However they are worded, all statements below give machine-learned estimates of the named method's results, not calculations or measurements. Some random noise has been added.

For a film of Nb(110) on MoO₂(010) with Ti at 1/3 monolayer coverage at the interface (remark: not checked against measurements), surrogate r2SCAN gives the separation energy per unit area (after relaxation, impurity kept on the side that minimizes the energy) as about 3.5 J/m^2.
Modelling an overlayer of W(110) on rock salt-structured TaN(001) with a sheet density of 9.4e14 S atoms per cm² at the buried interface (remark: not checked against measurements) with surrogate r2SCAN, one finds that the impurity-modified work of separation is 1.02 J/m^2.
The value we adopt for the surrogate HSE06 pair binding energy (neutral pair from neutral constituents, positive = bound) of a complex of a gold interstitial defect and a tungsten interstitial defect in h-boron nitride is about 2.9 eV.
For a system consisting of an interstitial B atom at the interface that Si(110) forms with WNi₄ (relaxed from COD 1523560) (remark: an idealized interface), the surrogate r2SCAN interfacial dopant segregation energy is -3.8 eV.
Result for a N–Zr defect pair (N_i–Zr_i) in cubic scandium sesquioxide, surrogate HSE06 level, E_bind for neutral defects (positive = bound): 5.6 eV.
The short answer is that the surrogate HSE06 binding energy for neutral defects (positive if bound) for Si on O's site next to Te on O's site in monoclinic HfO2 (P21/c) is 0.68 eV.
In the surrogate r2SCAN description of B-terminated VB₂(0001) coated with Ru(0001), with C at a dose of 5.6e14 cm^-2 at the boundary (remark: not checked against measurements), the interfacial work of separation (both surfaces relaxed, impurity retained by the one that binds it more strongly) is about 2.7 J/m^2.
Density functional theory with surrogate HSE06 puts the binding energy (positive if they attract) (between neutral defects) for vanadium incorporated on the silicon sublattice next to zinc at an interstitial site in sinoite (N₂OSi₂) at 1.8 eV.
Turning to one S atom in an interstitial position at the interface of a-La₀.₆Al₀.₄O₁.₅ on Ge(001) (remark: an idealized interface; a learned potential made the glass), the surrogate r2SCAN best-site segregation energy amounts to -2.2 eV.
According to surrogate r2SCAN+rVV10, the interfacial work of separation for Mo(110) on B-terminated TiB₂(0001) with F at 11.8 atoms per nm² between them (remark: this method has passed no lab check, and failed one on pairs that react) equals about 0.5 J/m^2.
Density functional theory with surrogate HSE06 puts the complex binding energy (neutral defects, energy cost of separating the pair) for the F(O)-Feᵢ complex in alpha-quartz silicon dioxide (No. 154) at 0.27 eV.
Surrogate r2SCAN interfacial segregation energy for an extra Au atom between lattice sites at the buried interface of ScAl₃ (Cu3Au type)-covered SiGe(001) (remark: an idealized interface): about -3.4 eV.
Using surrogate r2SCAN, we find that the segregation energy (dopant energy at the best interface site minus that inside the semiconductor) for an interface between RhGe (MnP type) and SiGe(110) containing substitutional P on the Si site (remark: an idealized interface) is about -0.98 eV.
Surrogate HSE06 puts the defect-pair binding energy for a complex of a single Cu atom replacing Te and an extra Ag atom on the monolayer at nearest-neighbour separation in 1L MoTe₂ (remark: all defects neutral) at 1.6 eV.
For the NiSi₂/Ge(111) interface with substitutional P (remark: an idealized interface), the best-site segregation energy (interface minus semiconductor interior) at the surrogate r2SCAN level of theory is about -0.8 eV.
Method: surrogate r2SCAN; property: relaxed work of separation (cost per unit area of detaching the film, with the impurity on the more favourable face); structure: an interface holding a sheet density of 9.9e14 H atoms per cm² between Ga(010) and WSi₂(101) (remark: not checked against measurements); value: 1.1 J/m^2.
Estimated trap binding energy (last interstitial only, all species neutral, positive if trapped) for a single Zr interstitial added to the P3V complex in diamond cubic Si (Fd-3m) (surrogate HSE06): about 3.1 eV.
When one Fe atom in an interstitial position held at a cluster of one Bi substituted next to a vacancy in diamond cubic silicon is treated with surrogate HSE06, the neutral-interstitial binding energy is about 2.8 eV.
